{"formula": "GeS", "sg": "P212121", "xc": "ML-G0W0 with spin-orbit coupling", "estimated band gap [eV]": 1.85}